Estimates for ideal, clean interfaces

estimated r2SCAN+rVV10 predicts that the NbN(110)/Sc(0001) interface (remark: this method has passed no lab check, and failed one on pairs that react) has a work of separation of 4.15 J m⁻².
estimated r2SCAN+rVV10 gives P6/mmm NbB2(10-11) on P63/mmc Nb2GaC(0001) a work of separation of 4.63 J m⁻².
estimated r2SCAN+rVV10 gives hexagonal WB$_2$(0001) deposited on trigonal MgBe$_2$N$_2$(0001) (remark: this method failed a lab check: work of separation) a work of separation of 4.08 J m⁻².
estimated r2SCAN+rVV10 predicts that P63/mcm Zr5Al3C(10-10) on Pnma YScO3(100) (remark: this method failed a lab check: work of separation) has a work of separation of 1.95 J m⁻².
estimated r2SCAN+rVV10 gives hexagonal Ti(10$\bar{1}$1) deposited on hexagonal Ru(0001) a work of separation of 5.49 J m⁻².
estimated r2SCAN+rVV10 gives orthorhombic Ag$_2$BaSnS$_4$(001) deposited on tetragonal HgI$_2$(001) a work of separation of 0.23 J m⁻².
estimated r2SCAN+rVV10 gives hexagonal MgB$_2$(10$\bar{1}$1) deposited on cubic ZrN(100) a work of separation of 1.73 J m⁻².
estimated r2SCAN+rVV10 gives I4/mcm BaTe2(112) on Fm-3m CaO(100) a work of separation of 0.48 J m⁻².